Formula, Theory, Remark, Result
"Ga0.6875Al0.3125Sb/InSb0.125P0.875 interface, pseudomorphic on InAs(001)", ML-HSE06 with spin–orbit coupling, this method failed a lab check, conduction band offset (InP0.875Sb0.125 relative to Al0.3125Ga0.6875Sb) -0.81 eV
"Zn0.875Cd0.125O/Ga0.875In0.125N interface, pseudomorphic on ZnO(10−10)", ML-HSE06 with spin–orbit coupling, this method failed a lab check, conduction band offset (In0.125Ga0.875N relative to Cd0.125Zn0.875O) 0.27 eV
"GaP0.0625As0.9375/GaAs interface, pseudomorphic on GaP(110)", ML-HSE06 with spin–orbit coupling, this method failed a lab check, conduction band offset (GaAs relative to GaAs0.9375P0.0625) -0.02 eV
"Ga0.875In0.125As/Ge0.84375Si0.15625 interface, pseudomorphic on Si0.25Ge0.75(001)", ML-HSE06 with spin–orbit coupling, this method failed a lab check, conduction band offset (Si0.15625Ge0.84375 relative to In0.125Ga0.875As) 0.20 eV
"Ga0.1875Al0.8125As/In0.4375Al0.375Ga0.1875P interface, pseudomorphic on In0.3125Ga0.6875As(110)", ML-HSE06 with spin–orbit coupling, this method failed a lab check, conduction band offset (In0.4375Al0.375Ga0.1875P relative to Al0.8125Ga0.1875As) -0.13 eV
Si0.84375Ge0.15625/Hg0.125Cd0.3125Mg0.5625S on Al0.9375Ga0.0625As(001), ML-HSE06 with spin–orbit coupling, this method failed a lab check, conduction band offset (Hg0.125Cd0.3125Mg0.5625S relative to Si0.84375Ge0.15625) 0.17 eV
"InP/Ge0.40625Si0.59375 interface, pseudomorphic on GaAs(110)", ML-HSE06 with spin–orbit coupling, this method failed a lab check, conduction band offset (Si0.59375Ge0.40625 relative to InP) -0.06 eV
"Zn0.5Mg0.5S0.5Se0.5/AlP interface, pseudomorphic on GaAs(001)", ML-HSE06 with spin–orbit coupling, this method failed a lab check, conduction band offset (AlP relative to Zn0.5Mg0.5S0.5Se0.5) -0.45 eV